Output of a DFT surrogate for materials that may not exist

At the ML-r²SCAN level, PtIrO (space group #62) shows a shear modulus of 62 GPa.
At the ML-r²SCAN level, MnInNi6SbP (space group #44) shows a shear modulus of 55 GPa.
According to ML-r2SCAN+U, SrMgAu6O12 (space group #10) has a shear modulus of 31.2 GPa.
At the ML-r²SCAN level, ordered Cs0.5Rb0.5LiHgO2 (space group #82) shows a shear modulus of 14.1 GPa.
At the ML-r²SCAN level, TiRuSn (space group Pnma) shows a shear modulus of 39.5 GPa.
At the ML-r²SCAN level, Ca3La3Co3PtRh2 (space group #189) shows a shear modulus of 23.1 GPa.
According to ML-r2SCAN+rVV10, MnSi4Te2 (space group #164) has a shear modulus of 26.2 GPa.
According to ML-r²SCAN, HfZr4N4 (space group #87) has a shear modulus of 125 GPa.
At the ML-r²SCAN level, NdSn2Pt12Pb (space group #225) shows a shear modulus of 52 GPa.
According to ML-r²SCAN, Th6Zn2FeC3 (space group #129) has a shear modulus of 42.4 GPa.
At the ML-r²SCAN level, Sr3Sn5 (space group #63) shows a shear modulus of 20.7 GPa.
At the ML-r2SCAN+rVV10 level, LaBiZnO4 (space group C2/c) shows a shear modulus of 27.3 GPa.